Machine-learning estimates (not simulated directly)

[ML-HSE06] hexagonal SeTe2 in P6_3mc, No. 186, Br replacing Se (Br(Se)) (remark: further charges may be stable): charge-state transition level (+/0) referenced to the VBM = 0.80 eV
[ML-r2SCAN+rVV10] MoS2(0001) (R3m) deposited on GaBO3(10-14) (R-3c) (remark: this method failed a lab check): work of separation W_sep = 0.31 J/m²
[ML-r2SCAN+rVV10 with HSE06 band edges] Mg-terminated KMgF3(001) (cubic perovskite structure)–Cu(111) interface: electron barrier height = 4.87 eV
[ML-r2SCAN+rVV10 with HSE06 band edges] Pnma Co2Si(101) on F-43m BeSe(100) (remark: this method failed a lab check): electron barrier height = 2.02 eV